Estimates, from a fitted model

Columns: ML-estimated fundamental gap [eV]; ML-estimated static permittivity; ML-estimated hardness [GPa]
Rb2BaCr2O8 (space group R-3m): 2.77 9.8 2.4
FeMnO3: 1.51 18.9 9
PtAu₈O₈: 1.04 11.5 3.2
CuIn2Se4: 0.98 11.6 2.0
Hg₆ZnTe₂I₃Br₄: 2.29 13.3 0.52
BaK₀.₈Ag₇.₂Se₅: 0.95 16.2 0.72
Rb₂Pb₃C₃O₉Cl₀.₆F₁.₄: 4.18 19.1 1.6
K₃Ba₂Sb₂P₃O₁₆: 4.36 9.6 3.5